Source of all values: a machine-learned model estimating the named method's output, not calculations or measurements. Some random noise has been added.

We report the ML-r2SCAN+rVV10 work of separation (relaxed separated slabs minus the joined interface, per unit area, with the impurity on its preferred side) for Sn(100) deposited over O at a coverage of 0.35 ML on Mo-ended CuAl2-type Mo2B(001) (remark: this method has passed no lab check, and failed one on pairs that react) as about 1.79 J/m2.
The entry for a substitutional Sn atom at the interface of CaGe on Ge(001) (remark: an idealized interface) records the ML-r2SCAN segregation energy (final minus initial energy as the dopant leaves the semiconductor interior for the best interface site) as -0.5 eV.
Question: For Au(111) on YVO4(100) (zircon structure) with 6.7 F atoms per square nanometre trapped beneath the film (remark: this method failed a lab check: a work of adhesion's change between two substrates), what is the interfacial work of separation in ML-r2SCAN+rVV10? Answer: about 1.2 J/m².
ML-HSE06 puts the neutral complex binding energy for germanium containing a substitutional Ni atom and Na at an interstitial site as nearest neighbours at 1.3 eV.
Property: neutral-pair binding energy; system: the nearest-neighbour configuration of Sr occupying one Al site and an interstitial Zr atom in AlN (P63mc); ML-HSE06 value: 5.4 eV.
Next is a cluster of one Sb substituted next to a vacancy in Si (Fd-3m) with an interstitial Cl atom attached, where ML-HSE06 puts the interstitial trapping energy (energy before capture minus energy after, neutral charge states throughout) at 3.5 eV.
Checked the ML-HSE06 defect-pair binding energy for the nearest-neighbour pair of Pt at a site normally held by Si and a single Sb atom replacing Si in SiGe, ordered as zinc blende (the real alloy is random) (remark: all defects neutral) and got 1.24 eV.
Here the pairwise binding energy for hafnon, HfSiO4 containing Sn occupying one Hf site and the Zn_i defect as nearest neighbours (remark: all defects neutral) is given by ML-HSE06 as about 1.23 eV.
The ML-r2SCAN data give the bulk-to-interface transfer energy (dopant energy at the best interface site minus that in the semiconductor) for a single Pd interstitial at the amorphous SiO1.22N0.52/Si(001) interface (remark: an idealized interface; a learned potential made the glass) as about 0.16 eV.
ML-r2SCAN predicts the segregation energy per atom (most stable interface position minus a position inside the semiconductor) for the Zr interstitial at the buried interface of Cr (bcc)-covered Si(001) (remark: an idealized interface) to be about -3.30 eV.
The short answer is that the ML-HSE06 neutral complex binding energy for the nearest-neighbour configuration of the F_i defect and substitutional Na on the Ge site in SiGe, ordered as zinc blende (the real alloy is random) is 2.13 eV.
Turning to F on the Sb sublattice with substitutional Ca on the Ga site as its nearest neighbour in zinc-blende GaSb, the ML-HSE06 pair stabilization energy (energy saved by combining two neutral defects into a neutral complex) amounts to 2.8 eV.
For the nearest-neighbour pair of the Co_i defect and one Sc atom in an interstitial position in HfO2 (P21/c), the complex binding energy (sum of the two neutral formation energies minus that of the neutral pair) at the ML-HSE06 level of theory is 0.5 eV.
With the ML-HSE06 functional, the neutral-state binding energy for a pair of adjacent defects in MgO (Fm-3m) comprising the Sc_i defect and the Br_O substitutional defect works out to 0.5 eV.
